Rough figures, taken from calculations and perturbed at random

Q: What does approximate r2SCAN give for the 0 state of mobile interstitial Ag in HfSiO4 (zircon-type, unpaired electrons: 1)?
A: The hopping barrier for long-range diffusion (along [0 0 1]) is 0.1 eV.

Task: estimate the approximate HSE06 result for Fe in interstitial configuration in charge state +3 in rutile TiO2 (unpaired electrons: 3) (remark: The test that the top is a first-order saddle didn't settle; If the spin changes on the way, to 5 unpaired electrons, the barrier in r2SCAN could be as low as 0.20 eV; In HSE06 the form with 5 unpaired electrons is 0.30 eV lower, and its own barrier is 0.24 eV).
Answer: kinetic barrier to long-range diffusion (along [0 0 1]) 0.98 eV

Q: What does approximate r2SCAN give for Au_int in the +1 charge state in wurtzite AlN?
A: The migration barrier (within the (0 0 1) plane) is 1.37 eV.

Task: estimate the approximate DFT-r2SCAN result for vanadium migration by the interstitial mechanism in AlAs [F-43m] (zinc-blende, charge 0, unpaired electrons: 5).
Answer: 3D migration barrier 1.21 eV